These calculated values have been blurred a little, so none is exact

* wurtzite GaN (P63mc), N atom at an interstitial site next to a N atom at an interstitial site: approximate HSE06 binding energy (positive if they attract) (N_i(+1) + N_i(+1) → N_i–N_i(+2)) 2.29 eV
* bixbyite In2O3, Mo in place of one In atom paired with Zr on the In site: approximate HSE06 binding energy of the complex formed via Mo_In(+1) + Zr_In(+1) → Mo_In–Zr_In(+2) -0.15 eV
* ZnO, C substituting O and migrating via a O vacancy, q = 0, wurtzite: approximate HSE06 migration barrier (in all three dimensions) 2.11 eV
* AlAs, B on interstitial sites [-1], zinc-blende: approximate r2SCAN activation energy for migration (in all three dimensions) 0.42 eV